Estimates, from a fitted model

For each compound: ML-estimated band gap [electron volts]; ML-estimated Young modulus [GPa]; ML-estimated highest phonon frequency [cm⁻¹]; ML-estimated ΔH_f [eV/atom]
Tl2SrGeSe4: 1.62 32 270 -0.86
CrSe2 (Pa-3): 0.60 90 280 -0.60
CuSbNO2: 2.33 50 1100 -0.64
Ba1.84Sr0.16CoWO6: 2.46 160 820 -2.65
Cs2Zn3H16C3Se4O14: 4.35 25 3500 -1.15
Cs0.97Rb0.03InSe2: 2.75 23 230 -1.09
HFeVO4: 1.49 150 1700 -1.91
Re0.9Ge0.1Te2: 0.28 53 240 -0.11
VNiAgO4: 2.09 100 870 -1.63
LiS6Sb3Sn: 1.54 42 360 -0.49
Ca10Ge16(Al2O17)3: 5.46 140 930 -2.65
Eu2La3Zn13P13: 0.70 100 330 -0.82
Al0.9Y0.1N: 5.06 250 840 -1.63
LiSi3Se8In: 2.51 37 540 -0.69
EuPbN2: 0.99 130 510 -0.54
Ga2Se0.12S2.88: 2.97 63 410 -1.01